Estimated by a model fitted to DFT

compound & functional & work of interfacial separation [J m-2] \\
\hline
hexagonal Mg (10$\bar{1}$0)/orthorhombic Ru$_{5}$Si$_{3}$ (110) & estimated r²SCAN+rVV10 & 3 \\
tetragonal ZnCN$_{2}$ (100)/monoclinic La$_{2}$Si$_{2}$O$_{7}$ (001) & estimated r²SCAN+rVV10 & 1.5 \\
hexagonal La (0001)/CsCl-type YbIn (110) & estimated r²SCAN+rVV10 & 1.8 \\
orthorhombic YGe$_{3}$ (021)/TaN (10$\bar{1}$0) [P$\bar{6}$2m] & estimated r²SCAN+rVV10 & 2.7 \\
P4/mbm Hf3Ge2(110) on I4/mcm Mo5Si3(101) & estimated r²SCAN+rVV10 & 4.6 \\